Machine-learning estimates, not calculations

D03 Fe₃Si(110) on orthorhombic Ir₂Si(100) by estimated r2SCAN+rVV10 => interface separation energy 4.24 J/m^2
cubic GeTe(100) on rhombohedral AgScO₂(011̄2) by estimated r2SCAN+rVV10 => interface separation energy 0.65 J/m^2
P-31m Ta2N(0001) on P6/mmm ZrB2(10-11) by estimated r2SCAN+rVV10 => interface separation energy 4.78 J/m^2
Rh(111) on ZrO2(111) (baddeleyite structure) by estimated r2SCAN+rVV10 (remark: this method failed a lab check: a work of adhesion's change between two substrates) => work of interfacial separation per unit area 1.43 J/m^2
hexagonal Si₃N₄(101̄0) on trigonal BaMg₂Bi₂(101̄1) by estimated r2SCAN+rVV10 => interface separation energy 1.61 J/m^2
cubic Ir(110) on skutterudite IrSb₃(110) by estimated r2SCAN+rVV10 (remark: this method failed a lab check: work of separation) => interface separation energy 3.32 J/m^2
tetragonal TaRu(110) on orthorhombic InOF(011) by estimated r2SCAN+rVV10 (remark: this method failed a lab check: work of separation) => interface separation energy 2.85 J/m^2
orthorhombic PtGe₂(110) on orthorhombic Sr₂SnS₄(100) by estimated r2SCAN+rVV10 (remark: this method failed a lab check: work of separation) => interface separation energy 0.56 J/m^2
CsCl-type ErMg(111) on ζ-Fe2N-type W₂C(010) by estimated r2SCAN+rVV10 => interface separation energy 4.16 J/m^2
tetragonal Mo₅Si₃(101) on hexagonal Zr(0001) by estimated r2SCAN+rVV10 => interface separation energy 4.43 J/m^2
tetragonal FePt(100) on tetragonal TiGa₃(112) by estimated r2SCAN+rVV10 => interface separation energy 3.91 J/m^2
orthorhombic GaO₂H(100) on SiC(110) [F4̄3m] by estimated r2SCAN+rVV10 => interface separation energy 4.01 J/m^2
cubic VN(100) on orthorhombic ZrPtGe(001) by estimated r2SCAN+rVV10 => interface separation energy 1.73 J/m^2
tetragonal CdAs₂(100) on orthorhombic CaCl₂(110) by estimated r2SCAN+rVV10 => interface separation energy 0.34 J/m^2
orthorhombic Cu₂GeTe₃(010) on orthorhombic AuSn₄(001) by estimated r2SCAN+rVV10 => interface separation energy 0.6 J/m^2
Pt₃Sn(111)/Co-terminated CoSi(111) stack by estimated r2SCAN+rVV10 (remark: this method has passed no lab check, and failed one on pairs that react) => work of interfacial separation per unit area 3.07 J/m^2